Rough figures, taken from calculations and perturbed at random

[approximate HSE06] 4H-carborundum, B_Si-F_C pair: pair binding energy (positive if bound) for neutral defects = 4 eV
[approximate HSE06] monoclinic hafnium dioxide [P2_1/c, monoclinic], N_O-Nb_Hf pair: pair binding energy (positive if bound) for N_O^{+2} + Nb_Hf^{+1} -> (N_O–Nb_Hf)^{+3} = -0.58 eV